Crystal; Method; Remark; n-type SBH [eV]
Cmcm NbB(111) on Fm-3m NaCl(100); ML-r²SCAN+rVV10 with HSE06 band edges; this method failed a lab check; 2.13
Sb2Te (0001) [P-3m1]/InBr (010) [Cmcm] interface; ML-r²SCAN+rVV10 with HSE06 band edges; this method failed a lab check; 1.01
W2C (101) [Pbcn]/Cu2ZnGeS4 (001) [I-42m] interface; ML-r²SCAN+rVV10 with HSE06 band edges; this method failed a lab check; 0.83
MoP2 (010) [Cmc21]/PbSe (100) [Fm-3m] interface; ML-r²SCAN+rVV10 with HSE06 band edges; this method failed a lab check; -0.01
Ti3AlC2 (0001) [P63/mmc]/HfS2 (0001) [P-3m1] interface; ML-r²SCAN+rVV10 with HSE06 band edges; this method failed a lab check; 0.18
PrPt2 (110) [Fd-3m]/CaAgP (10-10) [P-62m] interface; ML-r²SCAN+rVV10 with HSE06 band edges; "this method failed a lab check; 4f levels left out"; 0.12
TiAl3 (112) [I4/mmm]/GeS (100) [Pnma] interface; ML-r²SCAN+rVV10 with HSE06 band edges; this method failed a lab check; 0.73
V3Si (110) [Pm-3n]/TiO2 (112) [I41/amd] interface; ML-r²SCAN+rVV10 with HSE06 band edges; this method failed a lab check; 0.18
W (110) [Im-3m]/PrOCl (001) [P4/nmm] interface; ML-r²SCAN+rVV10 with HSE06 band edges; "this method failed a lab check; 4f levels left out"; 1.94
F-43m NiMnSb(111) on Pbcn MgTe2O5(001); ML-r²SCAN+rVV10 with HSE06 band edges; this method failed a lab check; 1.75
R-3m PdCoO2(01-12) on Pm-3m BaZrO3(100); ML-r²SCAN+rVV10 with HSE06 band edges; this method failed a lab check; 2.21
ErAs (100) [Fm-3m]/In2Ge2O7 (110) [C2/m] interface; ML-r²SCAN+rVV10 with HSE06 band edges; "this method failed a lab check; 4f levels left out"; 0.01
P42/mnm IrO2(100) on Imma MgB7(001); ML-r²SCAN+rVV10 with HSE06 band edges; this method failed a lab check; 1.31
YSb (100) [Fm-3m]/RaF2 (111) [Fm-3m] interface; ML-r²SCAN+rVV10 with HSE06 band edges; this method failed a lab check; 1.91
Fe (100) [Im-3m]/AlAs (110) [F-43m] interface; ML-r²SCAN+rVV10 with HSE06 band edges; this method failed a lab check; 0.85
SrPd5 (0001) [P6/mmm]/SrCaSn (100) [Pnma] interface, lattice match 2; ML-r²SCAN+rVV10 with HSE06 band edges; this method failed a lab check; 0.42
SrMg (110) [Pm-3m]/SrSe (100) [Fm-3m] interface; ML-r²SCAN+rVV10 with HSE06 band edges; this method failed a lab check; 0.29
Mo (110) [Im-3m]/AlAs (100) [F-43m] interface; ML-r²SCAN+rVV10 with HSE06 band edges; this method failed a lab check; 1.19
Rh (110) [Fm-3m]/Ta2O5 (110) [C2/c] interface; ML-r²SCAN+rVV10 with HSE06 band edges; this method failed a lab check; 1.70
MoN (10-10) [P63mc]/Rb2HgO2 (110) [I4/mmm] interface; ML-r²SCAN+rVV10 with HSE06 band edges; this method failed a lab check; 0.52
YGe (010) [Cmcm]/ZnS (0001)A [P63mc] [4H polytype] interface; ML-r²SCAN+rVV10 with HSE06 band edges; this method failed a lab check; 1.36
YZn (100) [Pm-3m]/La2Si2O7 (001) [P21/c] interface; ML-r²SCAN+rVV10 with HSE06 band edges; this method failed a lab check; 1.96
TmIn3 (111) [Pm-3m]/BeS (110) [F-43m] interface; ML-r²SCAN+rVV10 with HSE06 band edges; "this method failed a lab check; 4f levels left out"; 1.40
LaSn3 (110) [Pm-3m]/MoS2 (0001) [P63/mmc] interface; ML-r²SCAN+rVV10 with HSE06 band edges; this method failed a lab check; 0.32